These calculated values have been blurred a little, so none is exact

With approximate HSE06, we obtain for Sr on Hf's site next to a vacancy of O in HfO2 (Pca21) a defect-pair binding energy for Sr_Hf(-2) + v_O(0) → Sr_Hf–v_O(-2) of 0.16 eV.